A fitted model's guesses for materials that may not exist (not simulated directly)

With an ML model of a dielectric-dependent hybrid with spin–orbit coupling, we obtain for the β-Al$_{0.5}$In$_{0.25}$Ga$_{1.25}$O$_3$/β-In$_{0.5}$Ga$_{1.5}$O$_3$ heterojunction on β-Al$_{0.25}$Ga$_{1.75}$O$_3$(001) (remark: this method failed a lab check) a VBM of β-Al$_{0.5}$In$_{0.25}$Ga$_{1.25}$O$_3$ relative to β-In$_{0.5}$Ga$_{1.5}$O$_3$ of -0.07 eV.
Calculations on β-Al1.5In0.5O3/β-Al0.5In0.5GaO3 on β-Al0.5In0.5GaO3(001) with an ML model of a dielectric-dependent hybrid with spin–orbit coupling (remark: this method failed a lab check) yield a VBM of β-Al$_{1.5}$In$_{0.5}$O$_3$ relative to β-Al$_{0.5}$In$_{0.5}$GaO$_3$ of -0.47 eV.
With an ML model of a dielectric-dependent hybrid with spin–orbit coupling, we obtain for the β-Al$_{0.5}$Ga$_{1.5}$O$_3$/β-Al$_{1.25}$In$_{0.5}$Ga$_{0.25}$O$_3$ heterojunction on β-Al$_{1.25}$Ga$_{0.75}$O$_3$(010) (remark: this method failed a lab check) a VBM of β-Al$_{0.5}$Ga$_{1.5}$O$_3$ relative to β-Al$_{1.25}$In$_{0.5}$Ga$_{0.25}$O$_3$ of 0.15 eV.
Calculations on the PbSnO$_3$/Ba$_{0.5}$Pb$_{0.5}$HfO$_3$ heterojunction on Ba$_{0.5}$Pb$_{0.5}$SnO$_3$(001) with an ML model of a dielectric-dependent hybrid with spin–orbit coupling (remark: this method failed a lab check) yield a VBM of PbSnO$_3$ relative to Ba$_{0.5}$Pb$_{0.5}$HfO$_3$ of 0.02 eV.